Estimates, from a fitted model

For each compound: ML-estimated band gap E_g [electronvolts]; ML-estimated Debye temperature [K]; ML-estimated formation enthalpy [eV/atom]
Sc4TiSe4O4: 0.26 350 -2.73
RbAl3Te2Sb2: 1.67 193 -0.57
Sr7B3O9F5: 5.61 365 -3.45
Rb2ZnP2Se5: 2.14 159 -0.73
Ce0.94La0.06LuSe3: 1.19 225 -2.12
CsPb2Cl4.25Ir0.75: 2.35 128 -1.26
Lu0.26Tm0.74VO4: 3.65 416 -3.16
SrGa2SnSe6: 2.04 204 -0.98